Formula & Space group & System & Method & Remark & Result \\
\hline
A15 Nb$_{3}$Rh & - & interchange of one Rh atom and one Nb atom, charge: 0 & ML-DFT-r2SCAN & - & energy to exchange two nearby atoms 1.27 eV \\
amorphous B$_{2}$Ra$_{2}$O$_{5}$/4H-SiC stack & - & - & ML-r²SCAN with hybrid band edges & a learned potential made the glass; this method failed a lab check & electron barrier 0.54 eV \\
Hf4ThZrSe12 & P21/m & - & ML-r²SCAN and HSE06 & - & static dielectric constant 22.2 \\
Zn$_{0.5}$Cd$_{0.5}$S/Al$_{0.8125}$Ga$_{0.1875}$As$_{0.375}$P$_{0.625}$ heterojunction grown on Al$_{0.0625}$Ga$_{0.9375}$As(001) & - & - & ML-HSE06 with spin–orbit coupling & this method failed a lab check & hole barrier from the first layer into the second -0.95 eV \\
AlGaN$_{2}$(010) [wurtzite (10-10)] covered by TaN(11-20) [P-62m] & - & - & ML-r²SCAN+rVV10 & this method failed a lab check & work of separation 1.57 J/m² \\
Ti$_{5}$Sn$_{3}$/6H-SiC(0001) interface & - & - & ML-r²SCAN with HSE06 band edges & this method failed a lab check & electron barrier 0.68 eV \\
Cs2 In1 Li1 P2 & Ibam & - & ML-r²SCAN+rVV10 & - & predicted band gap 1.60 eV \\
Ir2 Ru1 Y6 & Imm2 & - & ML-DFT-r2SCAN & - & predicted band gap 0.00 eV \\